Neural-network predictions.

[ML-DFT (r2SCAN)] TaMo/a-HfO2 interface (remark: a learned potential made the glass): work per unit area to separate the interface without relaxation = 3.02 J/m2
[ML-DFT (r2SCAN)] crystalline AgPtN2/a-ZrO2 interface, with 4.5 interfacial O atoms per nm² (remark: a learned potential made the glass): work per unit area to separate the interface without relaxation = 2.75 J/m2
[ML-DFT (r2SCAN)] CaV/a-HfO2 interface (remark: a learned potential made the glass): work per unit area to separate the interface without relaxation = 2.95 J/m2
[ML-DFT (r2SCAN)] Ni3Hf/a-HfO2 interface, with 2 interfacial O atoms per nm² (remark: a learned potential made the glass): work per unit area to separate the interface without relaxation = 3.47 J/m2
[ML-DFT (r2SCAN)] crystalline Nb3Pt/a-Al2O3 interface (remark: a learned potential made the glass): work per unit area to separate the interface without relaxation = 3.03 J/m2
[ML-DFT (r2SCAN)] crystalline V3HfC4/a-HfO2 interface (remark: a learned potential made the glass): work per unit area to separate the interface without relaxation = 1.60 J/m2
[ML-DFT (r2SCAN)] AuPt/a-ZrO2 interface, with 4.5 interfacial O atoms per nm² (remark: a learned potential made the glass): work per unit area to separate the interface without relaxation = 2.40 J/m2
[ML-DFT (r2SCAN)] Nb3Mo/a-HfO2 interface (remark: a learned potential made the glass): work per unit area to separate the interface without relaxation = 3.03 J/m2
[ML-DFT (r2SCAN)] V3Ba on amorphous HfO2 with 2 O/nm² between them (remark: a learned potential made the glass): work per unit area to separate the interface without relaxation = 2.57 J/m2
[ML-DFT (r2SCAN)] Mn3Al/a-HfO2 interface (remark: a learned potential made the glass): work per unit area to separate the interface without relaxation = 2.27 J/m2
[ML-DFT (r2SCAN)] Ta3Sc/a-SiO2 interface (remark: a learned potential made the glass): work per unit area to separate the interface without relaxation = 3.25 J/m2
[ML-DFT (r2SCAN)] BaSr/a-ZrO2 interface, with 2 interfacial O atoms per nm² (remark: a learned potential made the glass): work per unit area to separate the interface without relaxation = 3.26 J/m2
[ML-DFT (r2SCAN)] largely disordered Hf3Pd/a-HfO2 interface, with 7 interfacial O atoms per nm² (remark: a learned potential made the glass): work per unit area to separate the interface without relaxation = 3.82 J/m2
[ML-DFT (r2SCAN)] Y3Ru on amorphous HfO2 with 2 O/nm² between them (remark: a learned potential made the glass): work per unit area to separate the interface without relaxation = 3.67 J/m2
[ML-DFT (r2SCAN)] Zr3Ni/a-HfO2 interface (remark: a learned potential made the glass): work per unit area to separate the interface without relaxation = 3.54 J/m2
[ML-DFT (r2SCAN)] crystalline AgTi/a-SiO2 interface (remark: a learned potential made the glass): work per unit area to separate the interface without relaxation = 1.51 J/m2
[ML-DFT (r2SCAN)] MnRu/a-Al2O3 interface (remark: a learned potential made the glass): work per unit area to separate the interface without relaxation = 1.65 J/m2
[ML-DFT (r2SCAN)] crystalline Pd3ScC4 on amorphous Al2O3 with 7 O/nm² between them (remark: a learned potential made the glass): work per unit area to separate the interface without relaxation = 2.25 J/m2
[ML-DFT (r2SCAN)] crystalline MoVN2/a-ZrO2 interface, with 2 interfacial O atoms per nm² (remark: a learned potential made the glass): work per unit area to separate the interface without relaxation = 3.19 J/m2
[ML-DFT (r2SCAN)] Rh3La on amorphous HfO2 (remark: a learned potential made the glass): work per unit area to separate the interface without relaxation = 2.65 J/m2
[ML-DFT (r2SCAN)] crystalline Mn3TaN4/a-ZrO2 interface (remark: a learned potential made the glass): work per unit area to separate the interface without relaxation = 2.05 J/m2
[ML-DFT (r2SCAN)] crystalline Ta3Au on amorphous ZrO2 with 2 O/nm² between them (remark: a learned potential made the glass): work per unit area to separate the interface without relaxation = 3.70 J/m2
[ML-DFT (r2SCAN)] Cu3Hf on amorphous Al2O3 with 2 O/nm² between them (remark: a learned potential made the glass): work per unit area to separate the interface without relaxation = 2.61 J/m2
[ML-DFT (r2SCAN)] Ga/a-HfO2 interface (remark: a learned potential made the glass): work per unit area to separate the interface without relaxation = 0.79 J/m2
[ML-DFT (r2SCAN)] Ag3Ba on amorphous ZrO2 with 7 O/nm² between them (remark: a learned potential made the glass): work per unit area to separate the interface without relaxation = 2.86 J/m2
[ML-DFT (r2SCAN)] largely disordered Sc3V/a-Al2O3 interface, with 4.5 interfacial O atoms per nm² (remark: a learned potential made the glass): work per unit area to separate the interface without relaxation = 3.62 J/m2
[ML-DFT (r2SCAN)] crystalline Hf3Pd/a-Al2O3 interface (remark: a learned potential made the glass): work per unit area to separate the interface without relaxation = 3.95 J/m2
[ML-DFT (r2SCAN)] V3Ni/a-Al2O3 interface (remark: a learned potential made the glass): work per unit area to separate the interface without relaxation = 2.55 J/m2
[ML-DFT (r2SCAN)] crystalline BeTi on amorphous ZrO2 (remark: a learned potential made the glass): work per unit area to separate the interface without relaxation = 4.48 J/m2
[ML-DFT (r2SCAN)] CoV/a-Al2O3 interface (remark: a learned potential made the glass): work per unit area to separate the interface without relaxation = 2.25 J/m2
[ML-DFT (r2SCAN)] NbTa/a-HfSiO4 interface, with 2 interfacial O atoms per nm² (remark: a learned potential made the glass): work per unit area to separate the interface without relaxation = 2.10 J/m2
[ML-DFT (r2SCAN)] crystalline Ti3AlC4 on amorphous HfO2 (remark: a learned potential made the glass): work per unit area to separate the interface without relaxation = 3.55 J/m2